BaCdSi2As4 in I-4, tetragonal / ML-DFT (r2SCAN) / birefringence: 0.167
RbCoBr4 in Pbcn, orthorhombic / ML-hybrid DFT (HSE06) / birefringence: 0.080
CaErSbTe in R3m, rhombohedral / ML-r2SCAN and r2SCAN+rVV10 / birefringence: 0.133
Bi4CdO9 in P2/c / ML-DFT (r2SCAN) / birefringence: 0.130
In2Sb4S9 in P-1, triclinic / ML-r2SCAN and r2SCAN+rVV10 / birefringence: 0.470
HgZn4BeTe6 in P-421m, tetragonal / ML-hybrid DFT (HSE06) / birefringence: 0.031
SrHfIn12As9P5 in I-42d, tetragonal / ML-hybrid DFT (HSE06) / birefringence: 0.020
Mn3FeTeO3F7 in Cm, monoclinic / ML-r2SCAN+U and HSE06 / birefringence: 0.224
ZnCa4O5 in Immm, orthorhombic / ML-hybrid DFT (HSE06) / birefringence: 0.013
Sc2AlGaTe6 in P1, triclinic / ML-r2SCAN and r2SCAN+rVV10 / birefringence: 0.251
SiW4Tc2Se8 in P-1, triclinic / ML-r2SCAN, of the electrons alone, at long wavelengths / birefringence: 0.410
Ba2Ca7CO11 in P21/c, monoclinic / ML-r2SCANh, of the electrons alone, at long wavelengths / birefringence: 0.018